Estimates, from a fitted model

Columns: ML-estimated band gap [eV]; ML-estimated shear modulus [GPa]; ML-estimated thermal conductivity [W/(m K)]
Na2Ga2Si0.6Ge0.4S6 (space group Fdd2): 3.4, 14.1, 1.28
La5As2S9I3: 2.5, 20.2, 0.83
Eu2Pt2O7: 1.6, 78, 6.7
Rb2ZrCl4I0.4Br1.6: 3.3, 8.2, 0.57
Ca3Mn2Al4Zn6Te17: 1.8, 17.6, 1.04
Na5Ru2S5: 1.1, 14.6, 1.63
Sr0.78Ge0.22Se: 2.2, 26.3, 1.29
Cu0.92Ag0.08P2: 1.5, 48.2, 2.19
Zn8Al2IrO14: 2.1, 54, 5.5
NaGe2BiO6: 3.5, 34.7, 1.72
Bi2GdS1.2O2.8H (space group P4/mmm): 1.9, 30.0, 1.34
Co0.96Fe0.04O: 2.8, 65, 8.5
Pd0.99Be0.01VF7: 2.2, 13.5, 1.94
Ag2HgSiO4: 2.2, 15.8, 1.05
Si2SeS3 (space group P-3m1): 3.0, 8.2, 4.99
NiC2Se0.08S1.92N2: 2.4, 14.9, 5.0